Estimates, from a fitted model

# ML-estimated bulk modulus B [GPa]
R-3m Cs2Ni(SeO3)2 | 36.5
Pr3GdSiSn3O14 | 171
NiMgLa4 | 37.2
B3Ru5 | 312
Cs2CuC2O6 | 26.7
B2W4Se11 | 43.2
BeSiS3 | 40.1
HgN2 | 25.9